Approximate values: calculated results with some random noise added.

Modelling substitutional Se on Si site 3 (2 Ge and 2 Si neighbours) in plane 4 of the a-Ti0.50(Si,Ge)0.50/Si0.5Ge0.5 contact (wide sample 3) with approximate HSE06 + spin-orbit coupling, one finds that the segregation energy from the bulk is -1.20 eV.
Next is a substitutional P impurity at the Si site adjacent to a substitutional P impurity at the Si site in 4H-silicon carbide (P63mc, no. 186), where approximate HSE puts the transition level below conduction band (+2/+1) at about 0.24 eV.
For the hole barrier from the first layer into the second of the interface of GaN with In0.0625Al0.25Ga0.6875N, pseudomorphic on GaN(0001) (remark: this method failed a lab check: barrier for holes), approximate HSE06 + spin-orbit coupling yields 0.29 eV.
Going by approximate HSE, the binding energy (positive if they attract) (between neutral defects) for a Mg monovacancy adjacent to a substitutional F impurity at the O site in magnesia (MgO) (Fm-3m, no. 225) should be about 7.31 eV.
The approximate r²SCAN number for the migration barrier (in all three dimensions) of Li migration by the interstitial mechanism in MgO (Fm-3m, rock-salt, charge +1) is about 1.64 eV.
We report the approximate HSE segregation energy (from the interior of In0.5Al0.5P) for Mn substituting for Al, Ga or In at the In0.5Al0.5P/In0.5Ga0.5P(001) interface (1.55×10¹⁴ cm⁻²) as about -0.01 eV.
When S on N's site next to Sn on Ga's site in wurtzite GaN (P63mc) is treated with approximate HSE, the binding energy (positive if they attract) (between neutral defects) is -0.6 eV.
Property: binding energy (positive if they attract) (Ge_Y(-1) + v_Y(-3) → Ge_Y–v_Y(-4)); system: Ge on Y's site next to a vacancy of Y in cubic Y2O3 (Ia-3) (remark: Ge_Y–v_Y(-4) may not be converged); approximate HSE value: -0.12 eV.
For the shift of the band offsets (Ge less Si) for lead occupying Ge or Si lattice sites at the interface of germanium on (001)-oriented silicon (1.69×10¹⁴ cm⁻²), the approximate r²SCAN value is -0.03 eV.
The segregation energy per defect for Cu Σ11(113) GB + C_i (site 1, 2× supercell), according to approximate LDA (VASP, on a learned potential's structure, mesh ang: 40), is about -0.74 eV.
For a rhombohedral LaAlO3 (01-12)/M'-GdTaO4 (001) junction (remark: 4f levels left out), we find the approximate r²SCAN+rVV10 with HSE06 band edges conduction offset (film less substrate) to be 1.55 eV.
If approximate r²SCAN is used for W_i migration in zirconium orthosilicate (ZrSiO4) (I41/amd, no. 141, zircon-type, q = +6), the resulting migration barrier (along [0 0 1]) is 1.36 eV.
For the transition level above valence band (0/-1) of a substitutional W impurity at the Hf site adjacent to a substitutional La impurity at the Zr site in ordered Hf0.5Zr0.5O2 (Pc, no. 7, ordered alloy), approximate HSE yields 3.41 eV.
